Learned estimates of DFT results for possibly hypothetical materials.

| Formula | Symmetry | System | Theory | Remark | Result |
|---|---|---|---|---|---|
| PdZn(101̄1) surface | No. 194 | - | ML-RPBE | - | hydrogen adsorption energy calculated with the RPBE functional 0.02 eV |
| K₄Hf₂(O₂)F₁₀ | No. 62 | - | ML-r2SCAN+rVV10 | - | heat of formation -3.44 eV/atom |
| glassy Ge₂₅Sb₈Se₄₈Te₁₉ | - | - | ML-r2SCAN+rVV10 | a learned potential made the glass | energy of formation ΔE_f -0.12 eV/atom |
| amorphous Ga8Ag4Si88 | - | - | ML-r2SCAN+rVV10 | a learned potential made the glass | mass per unit volume 3.90 g/cc |
| glassy As₃₆Sb₁₄Se₃₅Si₁₅ | - | - | ML-r2SCAN+D3 | a learned potential made the glass | estimated band gap (tail states excluded) 1.51 eV |
| In₀.₄₃₇₅Al₀.₅₆₂₅As₀.₅P₀.₅/Al₀.₉₃₇₅Ga₀.₀₆₂₅As₀.₆₂₅P₀.₃₇₅ heterostructure, (001) orientation, at the in-plane lattice constant of InP | - | - | ML-HSE06+SOC | this method failed a lab check | VBM of the first layer relative to the second layer 0.00 eV |
| glassy Hf₀.₄₃Al₀.₃₂Lu₀.₁₃La₀.₁₂O₁.₇₁₅ | - | - | ML-r2SCAN with HSE06's shift | a learned potential made the glass; this method failed a lab check | estimated E_g (Tauc) 5.69 eV |
| Ba3Ca2Rh2 | C2/m | - | ML-DFT-r2SCAN | - | bulk modulus K 20.5 GPa |
| CH2N4O | P41212 | - | ML-DFT-r2SCAN | - | r2SCAN-calculated ε_inf 2.54 |
| MgZnTe₂ | No. 31 | - | ML-DFT-r2SCAN | - | rigidity modulus 17.7 GPa |
| Be4AuC2S | R-3m | neutral S vacancy, S-rich | ML-DFT-r2SCAN | - | defect formation enthalpy ΔH_f 3.11 eV |
| Zn0.6875Cd0.3125Se0.8125Te0.1875/GaAs on InP(001) | - | - | ML-HSE06+SOC | this method failed a lab check | CBM of the second layer relative to the first layer -0.17 eV |
| Fm-3m KBr(110) on R-3m BaTiF6(11-20) | - | - | ML-r2SCAN+rVV10 | this method failed a lab check | interfacial work of separation 0.30 J/m² |
| tetragonal Hf₂Si(211)/rhombohedral LaAlO₃(0001) | - | - | ML-r2SCAN+rVV10 with HSE06 band edges | this method failed a lab check | Schottky barrier to the conduction band 0.88 eV |
| Ba₂PtSi₂O₇ | No. 113 | - | ML-r2SCAN+rVV10 | - | m_e* 1.62 m₀ |
| glassy Mg₀.₄₈Si₀.₃₈Ge₀.₁₄O₁.₅₂ | - | - | ML-r2SCAN+rVV10 | a learned potential made the glass | E-modulus 95 GPa |
| LiAl(SeO4)2 | P-4 | neutral O vacancy, O-rich | ML-DFT-r2SCAN | - | defect formation enthalpy ΔH_f 1.54 eV |
| tetragonal TaO₂(100) deposited on tetragonal HgCdTe₂(100) [zincblende (110)] | - | - | ML-r2SCAN+rVV10 | this method failed a lab check | interfacial work of separation 0.51 J/m² |
| monolayer HfS2 on Ru(10-11) | - | - | ML-r2SCAN+rVV10 | - | work per unit area to rigidly separate the interface 1.88 J/m² |
| MgCu2 on ZnS(001) | - | - | ML-r2SCAN with HSE06 band edges | this method failed a lab check | Schottky barrier to the conduction band 1.04 eV |
| Mg₃HfPt₂ | No. 26 | - | ML-DFT-r2SCAN | - | rigidity modulus 30.7 GPa |
| Tl3Sm2AcSe6 | Pmc21 | - | ML-r2SCAN+rVV10 | 4f levels left out | estimated bandgap energy 1.47 eV |
| glassy As₁₀Ge₃Se₈₇ | - | - | an ML model of a learned potential | - | density (d) 4.09 g/cc |
| Ni₃Ge₄Pd₉Se₁₆ | No. 12 | - | ML-r2SCAN+rVV10 | - | rigidity modulus 27.6 GPa |
| CaScHf₂N₄(0001) surface | No. 194 | - | ML-r2SCAN+rVV10 | - | surface energy γ 1.84 J/m² |
| AgCd₂GaSe₄(102) surface | No. 121 | - | ML-DFT-r2SCAN | - | surface energy γ 0.37 J/m² |
| CuCd3AlTe5 | C2221 | - | ML-evGW0 | - | estimated bandgap energy 1.72 eV |
| Mn3Ru on amorphous HfO2 | - | - | ML-DFT-r2SCAN | a learned potential made the glass | unrelaxed W_ad 2.52 J/m² |
| LaInTe3 | Pnma | - | ML-DFT-r2SCAN | - | bulk modulus K 44.0 GPa |
| Bi₇InGe₆O₂₄(112̄6) surface | No. 146 | - | ML-DFT-r2SCAN | - | VBM depth below vacuum 6.20 eV |
| Li₂InBiIr | No. 123 | - | ML-r2SCAN+rVV10 | - | estimated bandgap energy 0.00 eV |
| K2TaAsO6 | Fm-3m | - | ML-DFT-r2SCAN | - | estimated bandgap energy 2.38 eV |